Estimates, from a fitted model

Columns: ML-estimated zero-frequency dielectric constant; ML-estimated shear modulus [GPa]; ML-estimated thermal conductivity [W/(cm K)]
CdB$_{2}$O$_{4}$: 7.6 64 0.067
RbCd2I5: 8.5 5.9 0.00386
copper iron oxide Cu$_{0.87}$Fe$_{0.13}$O: 11.6 36.8 0.0411
HfPtO4: 14.4 91 0.131
Fe$_{0.93}$O$_{0.99}$Br$_{0.01}$: 23.1 49.4 0.056
Zr$_{0.3}$Sn$_{0.7}$SiO$_{4}$: 9.4 74 0.062
strontium erbium oxide Sr$_{3}$Er$_{4}$O$_{9}$: 18.6 62 0.0209
ZnCl$_{2}$O$_{8}$: 6.1 16.5 0.0190